According to ML-r2SCAN, Ag2ZnGeS4 [Pmn21, #31] has a static permittivity of 9.0.
According to ML-r2SCAN+rVV10 with HSE06 band edges, hexagonal yttrium disilicide (10-11) on a tantalum borate (110) substrate (remark: this method failed a lab check) has an electron barrier of 0.78 eV.
According to ML-r2SCAN, the (100) surface of MgSc4Se7 [Cmcm] has a surface energy of 0.56 J/m2.
At the ML-PBEsol level, intermetallic WNi6Ag [P4/mmm, #123] shows a shear modulus of 95 GPa.
At the ML-r2SCAN level, a neutral O vacancy in Dy2CrVO6 [P21/c] (O-rich) shows a defect formation energy of 5.99 eV.
According to ML-r2SCAN, C3H5N5O3Zn [Cc, #9] has a static permittivity of 4.99.
According to ML-r2SCAN, Ru3Pb on amorphous Al2O3 (remark: a learned potential made the glass; this method failed a lab check) has an effective work function of 4.33 eV.
According to ML-r2SCAN, the (10-11) surface of Pt9Mg17As [R3m] has a surface energy of 1.03 J/m2.
According to ML-r2SCAN+rVV10, Zr2SeS5 [Pm, #6] has a hole mass of 0.83 m_e.
According to ML-r2SCAN+rVV10, a film of lithium(100) on GST124(0001) (remark: this method failed a lab check) has a work of separation of 1.23 J/m².
According to ML-r2SCAN+rVV10, Ge3Sb4 [P21/m, #11] has an energy of formation of 0.09 eV/atom.
According to ML-r2SCAN+rVV10, AlPO2S2 [P42/m, #84] has a mean electron mass of 1.31 m_e.
According to ML-PBEsol, the (100) surface plane of chromium germanide (Cr5Ge4) [Pnma, #62] has a work function of 4.66 eV.
At the ML-r2SCAN level, Br dissolved in Ta at 600 K shows a free energy of segregation to grain boundaries of -1.57 eV.
According to ML-r2SCAN+rVV10, the TiOI homobilayer (remark: this method failed a lab check) has a work of separation of 0.254 J/m².
According to ML-r2SCAN+rVV10, amorphous Fe0.71Co0.03C0.09O0.17 (2.199 g/cm3) (remark: a learned potential made the glass) has a Young's modulus of 157 GPa.
At the ML-r2SCAN level, Sc10Ni3Mo6As9 [I4mm] shows a plasma frequency of 1.99 eV.
At the ML-r2SCAN with HSE06 band edges level, Fe on O's site in La2(SeO3)3 [Pnma] (in the growth that favours it most) (remark: further charges may be stable) shows a formation energy with Fermi level in mid gap of 3.26 eV.
According to ML-r2SCAN+rVV10, monolayer MoSi2N4 on Ni(111) has a unrelaxed work of separation of 0.52 J/m².
According to ML-PBE0, LaZrSbO6 [P312, #149] has an energy of formation of -2.79 eV/atom.
According to ML-r2SCAN, the (100) surface plane of dysprosium zirconium sulfide (Dy2ZrS5) [Pbam, #55] (remark: 4f levels left out) has an ionization energy of 6.22 eV.
According to ML-r2SCAN with HSE06 band edges, Ag vacancy in RaAg2O2 [I41/amd] (remark: further charges may be stable) has a transition level above valence band (0/-1) of 0.47 eV.
At the ML-HSE06 with spin–orbit coupling level, a Si1−xGex (x = 0.4375)/Si1−xGex (x = 0.90625) heterostructure, pseudomorphic on In0.5625Ga0.4375P(001) (remark: this method failed a lab check) shows a hole barrier from the first layer into the second of -0.29 eV.
According to ML-r2SCAN+rVV10 with HSE06 band edges, P-3m1 TiSe2(0001) on P21/c HfO2(10-1), fit 2 (remark: this method failed a lab check) has an electron barrier of 3.87 eV.